Approximate values from a learned model for materials that may not exist (not calculations)

ML-hybrid DFT (HSE06) gives TaN3H (space group P1) (remark: without LO-TO splitting) a highest Γ-point phonon frequency of 3664 cm^-1. ML-DFT (r2SCAN) gives Mg4Pd5Bi (space group P4/mmm) (remark: without LO-TO splitting) a highest Γ-point phonon frequency of 263 cm^-1. ML-DFT (r2SCAN) predicts that NaH2AsO4·H2O (space group P212121) (remark: without LO-TO splitting) has a highest Γ-point phonon frequency of 3436 cm^-1. ML-r2SCAN+U predicts that Ti4Sr2O9 (space group Cc) (remark: without LO-TO splitting) has a highest Γ-point phonon frequency of 790 cm^-1. ML-r2SCAN+rVV10 predicts that Cu[B(OH)4]2 (space group P-1) (remark: without LO-TO splitting) has a highest Γ-point phonon frequency of 3767 cm^-1. ML-HSE06+D3 gives Cs10Ge4MoS16 (space group Cm) (remark: without LO-TO splitting) a highest Γ-point phonon frequency of 475 cm^-1. ML-r2SCAN+rVV10 gives KTlCdBr4 (space group P21/m) (remark: without LO-TO splitting) a highest Γ-point phonon frequency of 199 cm^-1. ML-DFT (r2SCAN) gives BScV2O8 (space group I-4m2) (remark: without LO-TO splitting) a highest Γ-point phonon frequency of 1064 cm^-1. ML-r2SCAN+rVV10 gives Ge3TeS2 (space group P3m1) (remark: without LO-TO splitting) a highest Γ-point phonon frequency of 264 cm^-1. ML-r2SCAN+U gives Sr6Co5O15 (space group C2) (remark: without LO-TO splitting) a highest Γ-point phonon frequency of 689 cm^-1. ML-r2SCAN+U predicts that KFeHBP2O9 (space group P-1) (remark: without LO-TO splitting) has a highest Γ-point phonon frequency of 3009 cm^-1. ML-r2SCAN+rVV10 gives Tl4ZrS4 (space group P-1) (remark: without LO-TO splitting) a highest Γ-point phonon frequency of 355 cm^-1. ML-r2SCAN+rVV10 predicts that BaCaPaP3 (space group C2/m) (remark: without LO-TO splitting) has a highest Γ-point phonon frequency of 316 cm^-1. ML-DFT (r2SCAN) predicts that Eu3Gd3Ru2O12 (space group I212121) (remark: without LO-TO splitting) has a highest Γ-point phonon frequency of 643 cm^-1. ML-r2SCAN+rVV10 gives Y3AsSe3 (space group P21/m) (remark: without LO-TO splitting) a highest Γ-point phonon frequency of 237 cm^-1. ML-DFT (r2SCAN) predicts that Ba4MoP3Au4F4 (space group P-1) (remark: without LO-TO splitting) has a highest Γ-point phonon frequency of 376 cm^-1. ML-DFT (r2SCAN) predicts that K3LiP2O7 (space group C2221) (remark: without LO-TO splitting) has a highest Γ-point phonon frequency of 1153 cm^-1. ML-r2SCAN+U gives Sr2V2O4(SeO3)3 (space group P21/c) (remark: without LO-TO splitting) a highest Γ-point phonon frequency of 960 cm^-1. ML-DFT (r2SCAN) gives La6Sb4O12Te3 (space group Fd-3m) (remark: without LO-TO splitting) a highest Γ-point phonon frequency of 633 cm^-1. ML-r2SCAN+rVV10 gives Cs2SiMoO6 (space group Cmce) (remark: without LO-TO splitting) a highest Γ-point phonon frequency of 1063 cm^-1. ML-r2SCAN+rVV10 gives HgGeSe3 (space group C2221) (remark: without LO-TO splitting) a highest Γ-point phonon frequency of 303 cm^-1. ML-r2SCAN+U predicts that Hf6Zr11 (space group P1) (remark: without LO-TO splitting) has a highest Γ-point phonon frequency of 192 cm^-1. ML-r2SCAN+U predicts that TlNi(BO3)2 (space group P-1) (remark: without LO-TO splitting) has a highest Γ-point phonon frequency of 1248 cm^-1. ML-DFT (r2SCAN) gives Li2ZnSnS4 (space group Pmn21) (remark: without LO-TO splitting) a highest Γ-point phonon frequency of 406 cm^-1.